# Output of a DFT surrogate for materials that may not exist

Q: What does ML-r²SCAN give for IrTa₃N [Cmcm, #63]?
A: The resistivity at 300 K is 63 μΩ cm.

Task: estimate the ML-r²SCAN result for Pd₁₃Ag₃Fe₂Nd [I4/mmm, #139].
Answer: resistivity at 300 K 12.3 μΩ cm

Q: What does ML-PBEsol+SOC give for Ga₃Ge₆Pd₁₀ [Pa3̄, #205]?
A: The resistivity at 300 K is 47 μΩ cm.

Q: What does ML-r²SCAN give for SmTi2Cu3HgGe2 [I4/mmm]?
A: The resistivity at 300 K is 54 μΩ cm.

Q: What does ML-r²SCAN give for Ni₆Sc₂Sr₄Ge₃ [Cm, #8]?
A: The resistivity at 300 K is 62 μΩ cm.

Q: What does ML-r²SCAN give for Ni₂Cu₂Sb [C2/c, #15]?
A: The resistivity at 300 K is 12.6 μΩ cm.

Q: What does ML-r²SCAN give for Sn₂Cu₄Zn₃Ge₂ [Immm, #71]?
A: The resistivity at 300 K is 14.6 μΩ cm.

Task: estimate the ML-PBEsol+SOC result for Rh₂Ni₈Al₆Y₃Ba [P4/mmm, #123].
Answer: resistivity at 300 K 26.4 μΩ cm

Q: What does ML-r²SCAN give for Pd₅Mg₆As [P2/m, #10]?
A: The resistivity at 300 K is 15.5 μΩ cm.

Task: estimate the ML-PBEsol result for Ta14VW [Cmmm].
Answer: resistivity at 300 K 30.2 μΩ cm

Task: estimate the ML-r²SCAN result for SnHfS [P4/nmm, #129].
Answer: resistivity at 300 K 33.8 μΩ cm

Task: estimate the ML-r²SCAN result for Ti₆Zr₄Fr₆O₅F₄ [P3m1, #156].
Answer: resistivity at 300 K 53 μΩ cm